Estimates, from a fitted model

Table. ML-estimated atomic volume [Å³].
ThZnSe3: 25.4
CsUB5O12F: 13.76
NpAl4V2O4F8: 11.74
NpSCl: 22.9
NpSn2Au2: 22.9
Pu2Ag0.15Te4Cl1.85O11: 16.95
Rb6Pu21Se34Cl: 27.7
Sm6UO12: 15.16
AmCl2 (P21/c, monoclinic): 26.6
UCl4O15: 14.98
ThP2H2O6: 13.39
URe4Si2 (Pnnm, orthorhombic): 15.62
Th2Sn3O: 24.5
Na3NpAl6O13: 12.85
Rb2PoI6: 44.5
Cs3UO2F5: 21.7
PuAs2H6CS8: 18.02
Th2Cd: 29.7
Rb2UTe2O10: 16.89